A fitted model's guesses for known or invented materials:

## Hf₃Ge₅ in P2₁/c, no. 14
ML-r2SCAN meta-GGA results
E_coh per atom: 5.33 eV/atom

## ScTi₁₄Re₅OsZr₁₈ in Amm2, no. 38
ML-r2SCAN meta-GGA results
E_coh per atom: 5.84 eV/atom

## PbLa₂B₃O₉ in P3̄c1, no. 165
ML-r2SCAN meta-GGA results
E_coh per atom: 6.42 eV/atom

## Sr2Pd4Co5 in P21/m
ML-r2SCAN meta-GGA results
E_coh per atom: 4.07 eV/atom

## Sr2PdIn6 in P-3m1
ML-r2SCAN meta-GGA results
E_coh per atom: 2.96 eV/atom

## Rb4La2Ge2S4O5 in P21/c
ML-r2SCAN meta-GGA results
E_coh per atom: 4.72 eV/atom

## Ti₄C₂Se in R3̄m, no. 166
ML-r2SCAN meta-GGA results
E_coh per atom: 6.19 eV/atom

## Zr2NiAu3Al2 in I4/mmm
ML-r2SCAN meta-GGA results
E_coh per atom: 4.77 eV/atom

## IrGeAs in P2₁/c, no. 14
ML-r2SCAN meta-GGA results
E_coh per atom: 5.03 eV/atom

## Mg₄CoSb₃ in Pnnm, no. 58
ML-r2SCAN meta-GGA results
E_coh per atom: 2.71 eV/atom

## tin nitride (Sn₃N₄) in Fddd, no. 70
ML-r2SCAN meta-GGA results
E_coh per atom: 3.94 eV/atom

## Sr₂ZnSi in Cmc2₁, no. 36
ML-r2SCAN meta-GGA results
E_coh per atom: 2.76 eV/atom

## Y₂Zr₂O₅Se₂ in I4/mmm, no. 139
ML-r2SCAN meta-GGA results
E_coh per atom: 6.84 eV/atom

## nitrosonium hexafluorophosphate ((NO)(PF₆)) in R3, no. 146
ML-r²SCAN+rVV10 results
E_coh per atom: 3.92 eV/atom

## SrCa₆NbGaRuO₁₄ in P1̄, no. 2
ML-r2SCAN meta-GGA results
E_coh per atom: 5.65 eV/atom

## Mo₃ZnZr₅ in P3₂21, no. 154
ML-r2SCAN meta-GGA results
E_coh per atom: 5.39 eV/atom

## TlBa₆Ru₂Nb₈O₃₀ in Amm2, no. 38
ML-r2SCAN meta-GGA results
E_coh per atom: 6.32 eV/atom

## InSe₃ in R3̄m, no. 166
ML-r2SCAN meta-GGA results
E_coh per atom: 2.77 eV/atom

## TiPdAu2 in I4/mmm
ML-r2SCAN meta-GGA results
E_coh per atom: 4.37 eV/atom

## Sr₂Au₃InSn₄ in P4̄m2, no. 115
ML-r2SCAN meta-GGA results
E_coh per atom: 3.46 eV/atom

## Cu2Mg11As12 in P-3m1
ML-r2SCAN meta-GGA results
E_coh per atom: 2.97 eV/atom

## Al3BiN4 in I-42m
ML-r2SCAN meta-GGA results
E_coh per atom: 4.96 eV/atom

## Sc₃MnPt₈ in R3m, no. 160
ML-r2SCAN meta-GGA results
E_coh per atom: 6.04 eV/atom

## Ba3Pt2 in P4/mmm
ML-r2SCAN meta-GGA results
E_coh per atom: 4.24 eV/atom